Neural-network predictions for materials that may not exist (not first-principles results)

Q: What does ML-r²SCAN give for ordered Ta4In0.5Ga0.5W4Se (I4mm, #107)?
A: The plasma frequency ωp is 3.30 eV.

Task: estimate the ML-r²SCAN result for LaMg3Ni8Ir9Pd3 (P6/mmm, #191).
Answer: plasma frequency ωp 3.39 eV

Task: estimate the ML-r²SCAN result for Se2Pd8Hf (C2/m, #12).
Answer: plasma frequency ωp 2.91 eV

Q: What does ML-r²SCAN give for Sc2WMn6 (I41/amd, #141)?
A: The plasma frequency ωp is 1.71 eV.

Task: estimate the ML-r²SCAN result for ordered CuCoGe0.5Si0.5 (P4mm, #99).
Answer: plasma frequency ωp 3.53 eV

Task: estimate the ML-r²SCAN result for ordered HfZr5.5Ti0.5Ir3 (C2/m, #12).
Answer: plasma frequency ωp 2.45 eV

Q: What does ML-r²SCAN give for ZrPd2Zn (Fm-3m, #225)?
A: The plasma frequency ωp is 5.39 eV.

Task: estimate the ML-r²SCAN result for Sc3Co2Ga (P4/mmm, #123).
Answer: plasma frequency ωp 3.82 eV

Task: estimate the ML-r²SCAN result for LaRuCuGe (Pmmm, #47).
Answer: plasma frequency ωp 4.24 eV

Q: What does ML-r²SCAN give for Y3Ir2RhSn3 (P-62m, #189)?
A: The plasma frequency ωp is 3.59 eV.

Task: estimate the ML-r2SCAN+rVV10, from the Fermi surface result for Nb2As (P-31m).
Answer: mean plasma frequency 3.30 eV

Task: estimate the ML-r2SCAN, from the Fermi surface result for CaPd4Ge2 (Cmmm, #65).
Answer: mean plasma frequency 4.92 eV